# Neural-network predictions

- NaTaO3/Ba0.5Sr0.5TiO3 on K0.5Na0.5NbO3(001): an ML model of a dielectric-dependent hybrid+SOC (remark: this method failed a lab check) conduction-band edge of Ba₀.₅Sr₀.₅TiO₃ above that of NaTaO₃ -0.43 eV
- KTaO₃–LaAl₀.₅Sc₀.₅O₃ heterointerface, coherently strained to (001)-oriented KTaO₃: an ML model of a dielectric-dependent hybrid+SOC (remark: this method failed a lab check) conduction-band edge of LaAl₀.₅Sc₀.₅O₃ above that of KTaO₃ 2.64 eV
- β-Al₀.₇₅In₀.₅Ga₀.₇₅O₃–β-Al₁.₂₅In₀.₂₅Ga₀.₅O₃ heterointerface, coherently strained to (001)-oriented β-Al₀.₅Ga₁.₅O₃: an ML model of a dielectric-dependent hybrid+SOC (remark: this method failed a lab check) conduction-band edge of β-Al₁.₂₅In₀.₂₅Ga₀.₅O₃ above that of β-Al₀.₇₅In₀.₅Ga₀.₇₅O₃ 0.66 eV
- AgNbO₃–KTa₀.₅Nb₀.₅O₃ heterointerface, coherently strained to (001)-oriented LaScO₃: an ML model of a dielectric-dependent hybrid+SOC (remark: this method failed a lab check) conduction-band edge of KTa₀.₅Nb₀.₅O₃ above that of AgNbO₃ 0.29 eV
- β-Al₀.₇₅Ga₁.₂₅O₃–β-Al₁.₅In₀.₂₅Ga₀.₂₅O₃ heterointerface, coherently strained to (−201)-oriented β-Al₁.₅Ga₀.₅O₃: an ML model of a dielectric-dependent hybrid+SOC (remark: this method failed a lab check) conduction-band edge of β-Al₁.₅In₀.₂₅Ga₀.₂₅O₃ above that of β-Al₀.₇₅Ga₁.₂₅O₃ 0.36 eV
- β-In₀.₂₅Ga₁.₇₅O₃–β-Al₀.₇₅Ga₁.₂₅O₃ heterointerface, coherently strained to (010)-oriented β-In₀.₂₅Ga₁.₇₅O₃: an ML model of a dielectric-dependent hybrid+SOC (remark: this method failed a lab check) conduction-band edge of β-Al₀.₇₅Ga₁.₂₅O₃ above that of β-In₀.₂₅Ga₁.₇₅O₃ 0.91 eV
- Sr₀.₅Pb₀.₅ZrO₃–BiInO₃ heterointerface, coherently strained to (001)-oriented KTaO₃: an ML model of a dielectric-dependent hybrid+SOC (remark: this method failed a lab check) conduction-band edge of BiInO₃ above that of Sr₀.₅Pb₀.₅ZrO₃ -0.62 eV
- PbSn₀.₂₅Ti₀.₇₅O₃–BaSnO₃ heterointerface, coherently strained to (001)-oriented CaHf₀.₂₅Ti₀.₇₅O₃: an ML model of a dielectric-dependent hybrid+SOC (remark: this method failed a lab check) conduction-band edge of BaSnO₃ above that of PbSn₀.₂₅Ti₀.₇₅O₃ -0.25 eV
- BaTiO₃–CaZr₀.₅Ge₀.₅O₃ heterointerface, coherently strained to (001)-oriented LaAlO₃: an ML model of a dielectric-dependent hybrid+SOC (remark: this method failed a lab check) conduction-band edge of CaZr₀.₅Ge₀.₅O₃ above that of BaTiO₃ 2.61 eV
- CaSnO₃–SrSnO₃ heterointerface, coherently strained to (001)-oriented Ba₀.₅Ca₀.₅HfO₃: an ML model of a dielectric-dependent hybrid+SOC (remark: this method failed a lab check) conduction-band edge of SrSnO₃ above that of CaSnO₃ -0.24 eV
- K₀.₅Ag₀.₅TaO₃–La₀.₅Y₀.₅ScO₃ heterointerface, coherently strained to (001)-oriented PbSn₀.₅Ti₀.₅O₃: an ML model of a dielectric-dependent hybrid+SOC (remark: this method failed a lab check) conduction-band edge of La₀.₅Y₀.₅ScO₃ above that of K₀.₅Ag₀.₅TaO₃ 2.50 eV
- β-AlGaO₃–β-Al₀.₂₅In₀.₂₅Ga₁.₅O₃ heterointerface, coherently strained to (001)-oriented β-Ga₂O₃: an ML model of a dielectric-dependent hybrid+SOC (remark: this method failed a lab check) conduction-band edge of β-Al₀.₂₅In₀.₂₅Ga₁.₅O₃ above that of β-AlGaO₃ -0.89 eV
- PbZr₀.₂₅Sn₀.₇₅O₃–Ba₀.₅Pb₀.₅SnO₃ heterointerface, coherently strained to (001)-oriented BiSc₀.₇₅In₀.₂₅O₃: an ML model of a dielectric-dependent hybrid+SOC (remark: this method failed a lab check) conduction-band edge of Ba₀.₅Pb₀.₅SnO₃ above that of PbZr₀.₂₅Sn₀.₇₅O₃ -1.00 eV
- β-Al1.5In0.25Ga0.25O3/β-Al1.25In0.5Ga0.25O3 on β-Al1.25Ga0.75O3(−201): an ML model of a dielectric-dependent hybrid+SOC (remark: this method failed a lab check) conduction-band edge of β-Al₁.₂₅In₀.₅Ga₀.₂₅O₃ above that of β-Al₁.₅In₀.₂₅Ga₀.₂₅O₃ -0.45 eV
- NaSbO₃–KTaO₃ heterointerface, coherently strained to (001)-oriented KTa₀.₅Nb₀.₅O₃: an ML model of a dielectric-dependent hybrid+SOC (remark: this method failed a lab check) conduction-band edge of KTaO₃ above that of NaSbO₃ 1.32 eV
- AgNbO₃–PbZrO₃ heterointerface, coherently strained to (001)-oriented SrTiO₃: an ML model of a dielectric-dependent hybrid+SOC (remark: this method failed a lab check) conduction-band edge of PbZrO₃ above that of AgNbO₃ 1.09 eV